Properties predicted by machine learning for known or invented materials (not first-principles results):

Q: What does ML-r2SCAN+U and HSE06 give for WO(AsO4) [P212121]?
A: The largest longitudinal d is 1.9 pC/N.

Q: What does ML-r2SCAN+rVV10 and r2SCAN give for Sr2HgSbP [Cmc21]?
A: The largest longitudinal d is 8.8 pC/N.

Q: What does ML-r2SCAN give for BAsO3 [R3m]?
A: The largest longitudinal d is 22.0 pC/N.

Task: estimate the ML-r2SCAN result for Ac2ScInS6 [R3].
Answer: largest longitudinal d 15.3 pC/N

Q: What does ML-r2SCAN+rVV10 and r2SCAN give for Ba2CdSbP [Cmc21]?
A: The largest longitudinal d is 7.3 pC/N.

Q: What does ML-r2SCAN give for Na2Ca2(CS3)3 [R3]?
A: The largest longitudinal d is 10.9 pC/N.

Q: What does ML-r2SCAN give for Hf3Zr4TiO16 [I-4m2]?
A: The largest longitudinal d is 19.5 pC/N.

Task: estimate the ML-r2SCAN+U and HSE06 result for Sr2LaCoO5 [C2].
Answer: largest longitudinal d 12.2 pC/N

Task: estimate the ML-r2SCAN+rVV10 and r2SCAN result for Ag2MgSiTe3Se [Cm].
Answer: largest longitudinal d 5.0 pC/N

Q: What does ML-r2SCAN+rVV10 and r2SCAN give for ZnLaAlSe4 [I-4]?
A: The largest longitudinal d is 9.7 pC/N.

Q: What does ML-r2SCAN give for Ba2ZnGe2OSe6 [P-421m]?
A: The largest longitudinal d is 3.6 pC/N.

Q: What does ML-r2SCAN+rVV10 and r2SCAN give for MgBe2Se2S [Cmc21]?
A: The largest longitudinal d is 2.2 pC/N.

Task: estimate the ML-r2SCAN+U and HSE06 result for YAlSnO5 [Cmc21].
Answer: largest longitudinal d 2.9 pC/N

Q: What does ML-r2SCAN+U and HSE06 give for SrBaCrNbO6 [Pc]?
A: The largest longitudinal d is 2.1 pC/N.

Task: estimate the ML-r2SCAN+U and HSE06 result for HfV3O8 [P1].
Answer: largest longitudinal d 6.9 pC/N